Predictions of a model fitted to DFT for possibly hypothetical materials (not first-principles results).

Crystal & Theory & Remark & Estimated Tauc-plot optical bandgap [eV] \\
\hline
amorphous Ge22S8Se70 & ML-r2SCAN with HSE06's shift & a learned potential made the glass; this method failed a lab check & 1.81 \\
amorphous HfO$_{2}$-TeO$_{2}$-Nb$_{2}$O$_{5}$-Ta$_{2}$O$_{5}$ (38.9 mol% TeO$_{2}$, 8.6 mol% Nb$_{2}$O$_{5}$ and 5.7 mol% Ta$_{2}$O$_{5}$, balance HfO$_{2}$) & ML-r2SCAN with HSE06's shift & a learned potential made the glass; this method failed a lab check & 4.00 \\
amorphous Al$_{2}$O$_{3}$-SiO$_{2}$-B$_{2}$O$_{3}$-Bi$_{2}$O$_{3}$ (28.3 mol% Al$_{2}$O$_{3}$, 8.7 mol% B$_{2}$O$_{3}$ and 8 mol% Bi$_{2}$O$_{3}$, balance SiO$_{2}$) & ML-r2SCAN with HSE06's shift & a learned potential made the glass; this method failed a lab check & 5.01 \\
amorphous Ta44Hf45Si11 oxide & ML-r2SCAN with HSE06's shift & a learned potential made the glass; this method failed a lab check & 4.92 \\